ML estimates for materials that may not exist

Calculations on Sc2MnPt3Si4 (P-4m2) with ML-r2SCAN yield a ħω_p of 2.92 eV.
Calculations on hexagonal Cu2AlLaCa (No. 189) with ML-r2SCAN yield a ħω_p of 3.46 eV.
With ML-r2SCAN, we obtain for Ba4In12AgPt11 (Fmmm) a ħω_p of 3.56 eV.
Calculations on rhombohedral Os6In6PuBa (No. 166) with ML-r2SCAN yield a ħω_p of 2.28 eV.
With ML-r2SCAN, we obtain for orthorhombic Ir6Co5V (No. 71) a ħω_p of 3.89 eV.
Calculations on tetragonal Au4RuNi5 (No. 123) with ML-r2SCAN yield a ħω_p of 5.07 eV.
With ML-r2SCAN, we obtain for orthorhombic Ni10HfBa (No. 47) a ħω_p of 3.50 eV.
Calculations on tetragonal Zn9AgPd2 (No. 123) with ML-r2SCAN yield a ħω_p of 7.97 eV.
With ML-r2SCAN, we obtain for tetragonal La6Ti9Fe4Sb9Rh12 (No. 115) a ħω_p of 1.57 eV.
With ML-r2SCAN, we obtain for monoclinic Fe10Si3Ir20 (No. 12) a ħω_p of 2.47 eV.
Calculations on tetragonal AuPd3Fe2 (No. 123) with ML-r2SCAN yield a ħω_p of 6.19 eV.
With ML-r2SCAN, we obtain for NbW8 (I4/mmm) a ħω_p of 6.59 eV.
Calculations on monoclinic Mn3Li3Sb2 (No. 8) with ML-r2SCAN yield a ħω_p of 1.24 eV.
With ML-r2SCAN, we obtain for trigonal Zn6MgSr2 (No. 164) a ħω_p of 5.02 eV.
Calculations on tetragonal NiCsP2 (No. 129) with ML-r2SCAN yield a ħω_p of 3.77 eV.
With ML-r2SCAN, we obtain for Co2Ni3Si3 (Ibam) a ħω_p of 3.15 eV.
Calculations on tetragonal NbSmSi (No. 129) with ML-r2SCAN yield a ħω_p of 3.47 eV.
Calculations on tetragonal HfV8CuSi5Ni9 (No. 99) with ML-r2SCAN yield a ħω_p of 2.03 eV.
With ML-r2SCAN, we obtain for orthorhombic ordered Sr1.5Ca2.5MgSn2 (No. 38) a ħω_p of 1.15 eV.
With ML-r2SCAN, we obtain for trigonal NiCo6Ta2Sc2Si (No. 164) a ħω_p of 2.02 eV.
With ML-r2SCAN, we obtain for orthorhombic Ag2CaAs (No. 63) a ħω_p of 3.50 eV.
With ML-r2SCAN, we obtain for Cd4ZnP (C2/c) a ħω_p of 4.63 eV.
With ML-r2SCAN, we obtain for tetragonal GaIr3Y4 (No. 123) a ħω_p of 4.41 eV.
With ML-r2SCAN, we obtain for monoclinic Ni3Co2Mn2 (No. 12) a ħω_p of 4.41 eV.
Calculations on tetragonal N5Al11 (No. 99) with ML-r2SCAN yield a ħω_p of 4.40 eV.
With ML-r2SCAN, we obtain for hexagonal AuPrGe (No. 186) a ħω_p of 1.90 eV.
Calculations on tetragonal In2Ba4N (No. 141) with ML-r2SCAN yield a ħω_p of 1.81 eV.
With ML-r2SCAN, we obtain for rhombohedral AlNiCo3Si3 (No. 146) a ħω_p of 1.10 eV.
With ML-r2SCAN+rVV10, we obtain for cubic Ba4NGe (No. 225) a ħω_p of 2.40 eV.
Calculations on tetragonal Pt4Cu6Ti5Zr5Ca5 (No. 111) with ML-r2SCAN yield a ħω_p of 1.95 eV.
With ML-r2SCAN+rVV10, we obtain for monoclinic ScSr4PTe2 (No. 10) a ħω_p of 1.56 eV.
Calculations on cubic ZnLiGe (No. 216) with ML-r2SCAN yield a ħω_p of 6.89 eV.